{"formula": "KAcTiS4", "sg": "P21/m, monoclinic", "xc": "ML-r2SCAN with spin–orbit coupling", "conduction-band spin-splitting coefficient α [eV Å]": 0.000}
{"formula": "Pd8BeAs2", "sg": "C2/m, monoclinic", "xc": "ML-r2SCAN", "R(450 nm) [%]": 50}
{"formula": "Cs2SnTe2O6", "sg": "P-3m1, trigonal", "xc": "ML-r2SCAN", "phonon band centre [cm-1]": 261}
{"formula": "FePd6Ge", "sg": "P4/mmm, tetragonal", "xc": "ML-r2SCAN", "current spin polarization [%]": 36}
{"formula": "BaIn2Te4", "sg": "Cccm", "xc": "ML-r2SCAN and r2SCAN+rVV10", "lattice contribution to the permittivity ε_latt": 3.9}
{"formula": "La2RhGa3", "sg": "P63/mmc", "xc": "ML-r2SCAN", "ρλ [×10⁻¹⁶ Ω m²]": 24}
{"formula": "Sc6Zn24Ni2Pd", "sg": "Cm, monoclinic", "xc": "ML-r2SCAN", "real part of the dielectric function at 633 nm": -6}
{"formula": "ZrAu2Al2", "sg": "I222, orthorhombic", "xc": "ML-r2SCAN", "shear sound velocity [km s⁻¹]": 2.1}
{"formula": "Fr3PaF8", "sg": "I4/mmm", "xc": "ML-r2SCAN", "Fröhlich coupling constant α for holes": 18}
{"formula": "Na2MgSbSeF5", "sg": "P4/nmm", "xc": "ML-r2SCAN", "intensity of the strongest IR band [km/mol]": 859}
{"formula": "ordered BaTe0.8Se0.2", "sg": "Immm, orthorhombic", "xc": "ML-r2SCAN+rVV10", "estimated Eg^dir [eV]": 2.1}
{"formula": "SrSi7N10", "sg": "Pc, monoclinic", "xc": "ML-r2SCAN+rVV10 shifted to the HSE06 gap", "refractive index at a wavelength of 589 nm": 2.0}
{"formula": "chalcopyrite copper aluminum ditelluride (001) deposited on tetragonal barium titanate (100)", "xc": "ML-r2SCAN+rVV10", "interface dipole Δ [eV]": -0.4}
{"formula": "Y6Mn3Zn14In3", "sg": "P21/m, monoclinic", "xc": "ML-r2SCAN", "elastic constant C44 [GPa]": 50}
{"formula": "MoAs", "sg": "Pnma, orthorhombic", "xc": "ML-r2SCAN", "phonon contribution to the Helmholtz free energy (T = 298 K) [meV/atom]": -9}
{"formula": "CH3Cl", "sg": "Cmc21, orthorhombic", "xc": "ML-r2SCAN", "r2SCAN band gap without spin-orbit coupling [eV]": 6.2}
{"formula": "SrLa2CoO6", "sg": "P21/c, monoclinic", "xc": "ML-r2SCAN+U shifted to the HSE06 gap", "estimated absorption threshold measured from the band-gap energy [eV]": 0.12}
{"formula": "ZnFe4O7", "sg": "Cm, monoclinic", "xc": "ML-r2SCAN", "speed of sound (longitudinal) [km s⁻¹]": 6.6}
{"formula": "N10H10Se4", "sg": "C2, monoclinic", "xc": "ML-r2SCAN+rVV10 shifted to the HSE06 gap", "long-wavelength limit of the optical refractive index n∞": 2.1}
{"formula": "Ba3Gd4O9", "sg": "R3, rhombohedral", "xc": "ML-r2SCAN", "pressure coefficient of the band gap dE_g/dP [meV/GPa]": 17}
{"formula": "Ca2SnO4", "sg": "Imma", "xc": "ML-r2SCAN shifted to the HSE06 gap", "constringence": 37}
{"formula": "HgNb4Si10", "sg": "I4/mmm, tetragonal", "xc": "ML-r2SCAN", "worst-axis ρ0λ [×10⁻¹⁶ Ω m²]": 68}
{"formula": "HfRhCuZn", "sg": "F-43m, cubic", "xc": "ML-r2SCAN", "formation energy per atom including spin-orbit coupling [eV atom⁻¹]": -0.5}
{"formula": "LaAuRuO4", "sg": "P21/m, monoclinic", "xc": "ML-r2SCAN", "bare Drude plasma energy [eV]": 1.4}
{"formula": "Nd3CuSnS7", "sg": "P63", "xc": "ML-r2SCAN+rVV10", "ratio of bulk to shear moduli (K/G)": 2.3}
{"formula": "Zr2Ti6SeNO", "sg": "P1, triclinic", "xc": "ML-r2SCAN", "root mean square (RMS) electron velocity on the Fermi surface [×10⁵ m/s]": 2.0}
{"formula": "Al8Cu2Te13", "sg": "C2/m, monoclinic", "xc": "ML-r2SCAN with spin–orbit coupling", "r2SCAN Eg w/ SOC [eV]": 0.9}
{"formula": "Nd2Dy2MoWO12", "sg": "P63mc, hexagonal", "xc": "ML-r2SCAN", "phonon contribution to the Helmholtz free energy (T = 100 K) [meV/atom]": 62}
{"formula": "NaAgSnSe2", "sg": "C2/m, monoclinic", "xc": "ML-r2SCAN+rVV10", "valence band DOS mass [m0]": 1.6}
{"formula": "La2C3AgGa4", "sg": "P-4m2, tetragonal", "xc": "ML-r2SCAN", "imaginary part of the interband dielectric function at 5 eV": 8.2}
{"formula": "Er5Si3/gallium nitride (0001) contact", "xc": "ML-r2SCAN with HSE06 band edges", "remark": "this method failed a lab check; 4f levels left out", "φBp [eV]": 2.7}
{"formula": "LiTaTeO6", "sg": "P1, triclinic", "xc": "ML-r2SCAN with spin–orbit coupling", "hole-band spin splitting [meV]": 3.1}